About these data: all values are estimated by a machine-learned model of the named method and are neither calculated nor measured. Some random noise has been added.

This section concerns germanium containing an interstitial Ta atom attached to a vacant site bordered by three Zn in substitutional positions, whose capture energy (drop in energy on adding one neutral interstitial to the neutral cluster) in estimated HSE is 2.08 eV.
System: rutile-structured OsO₂ (110) covered first with C at 0.20 monolayer coverage and then with TiN (001) (remark: this method has passed no lab check, and failed one on pairs that react); functional: estimated r2SCAN+rVV10; separation energy per unit area (after relaxation, impurity kept on the side that minimizes the energy): 3.2 J m⁻².
For a system consisting of the Au (111)/rock salt-structured NbC (110) interface after the addition of an amount of N equivalent to 0.31 ML (remark: this method has passed no lab check, and failed one on pairs that react), the estimated r2SCAN+rVV10 relaxed interfacial work of separation is 1.44 J m⁻².
Estimated binding energy of the complex (energy cost of separating the pair) for neutral pair from neutral constituents for a nearest-neighbor B_Si–B_Si pair in zinc-blende SiGe (alloy with ordered site occupancy) (estimated HSE): 0.2 eV.
The estimated HSE number for the association energy (> 0 is attractive) for neutral pair from neutral constituents of Si on Sr's site next to interstitial H in tetragonal SrTiO3 (I4/mcm) is 3.02 eV.
